Machine-learning estimates, not calculations

| compound | theory | remark | result |
|---|---|---|---|
| Ru (10$\bar{1}$0) (P6$_3$/mmc) covered by ZrTe$_2$ (0001) (P$\bar{3}$m1) | ML-estimated r²SCAN+rVV10 | - | separation work 1.7 J/m2 |
| GeTe (100) (Fm$\bar{3}$m) covered by Ti (10$\bar{1}$1) (P6$_3$/mmc) | ML-estimated r²SCAN+rVV10 | this method failed a lab check: work of separation | separation work 2.9 J/m2 |
| NdScO$_3$ (001) (Pnma) covered by ZnSe (110) (F$\bar{4}$3m) | ML-estimated r²SCAN+rVV10 | - | separation work 1.2 J/m2 |
| P-3m1 PtTe2(0001) on R-3m Ba3Nb2O8(0001) | ML-estimated r²SCAN+rVV10 | this method failed a lab check: work of separation | separation work 0.3 J/m2 |
| Pb (111)/N-terminated MoN (11$\bar{2}$0) | ML-estimated r²SCAN+rVV10 | this method has passed no lab check, and failed one on pairs that react | ideal work of separation (W$_{sep}$) 0.8 J/m2 |
| SnF$_4$ (001) (I4/mmm) covered by Pt (110) (Fm$\bar{3}$m) | ML-estimated r²SCAN+rVV10 | this method failed a lab check: work of separation | separation work 0.5 J/m2 |
| ZnGeO$_3$ (0001) (R$\bar{3}$) covered by ZnTe (111)A (F$\bar{4}$3m) | ML-estimated r²SCAN+rVV10 | - | separation work 0.6 J/m2 |
| CsAgO (110) (I4/m) covered by TiAl$_3$ (001) (I4/mmm) | ML-estimated r²SCAN+rVV10 | this method failed a lab check: work of separation | separation work 1.2 J/m2 |